Estimates from a network trained on simulations for materials that may not exist (not simulated directly)

K(110) on TiO2(100) (rutile structure)
functional: ML-r2SCAN+rVV10
remark: this method failed a lab check
interfacial work of separation: 0.93 J m-2

Rh (111)/WSi₂ (001) (molybdenum disilicide type)
functional: ML-r2SCAN+rVV10
remark: this method failed a lab check
interfacial work of separation: 5.10 J m-2

Mo (110)/OsB₂ (210) (ruthenium diboride type)
functional: ML-r2SCAN+rVV10
remark: this method failed a lab check
interfacial work of separation: 4.52 J m-2

Al (111)/PtCoO₂ (112̄0) (delafossite type)
functional: ML-r2SCAN+rVV10
remark: this method failed a lab check
interfacial work of separation: 3.10 J m-2

Pt (111)/Ti-terminated Ti₃SiC₂ (0001) (312 MAX type)
functional: ML-r2SCAN+rVV10
remark: this method failed a lab check
interfacial work of separation: 6.14 J m-2

Nb(110) on W5Si3(101) (W5Si3 structure)
functional: ML-r2SCAN+rVV10
remark: this method failed a lab check
interfacial work of separation: 4.65 J m-2

Ba(110) on YAlO3(100) (orthorhombic perovskite structure)
functional: ML-r2SCAN+rVV10
remark: this method failed a lab check
interfacial work of separation: 1.07 J m-2

CuAu (101)/YAlO₃ (100) (orthorhombic perovskite type)
functional: ML-r2SCAN+rVV10
remark: this method failed a lab check
interfacial work of separation: 1.09 J m-2

Pb (111)/LiYF₄ (112) (scheelite type)
functional: ML-r2SCAN+rVV10
remark: this method failed a lab check
interfacial work of separation: 0.26 J m-2

Pd (111)/OsB₂ (110) (ruthenium diboride type)
functional: ML-r2SCAN+rVV10
remark: this method failed a lab check
interfacial work of separation: 4.07 J m-2

Fe (110)/Ca-terminated CaSnO₃ (010) (orthorhombic perovskite type)
functional: ML-r2SCAN+rVV10
remark: this method failed a lab check
interfacial work of separation: 1.35 J m-2

Re (0001)/BaSO₄ (100) (baryte type)
functional: ML-r2SCAN+rVV10
remark: this method failed a lab check
interfacial work of separation: 0.65 J m-2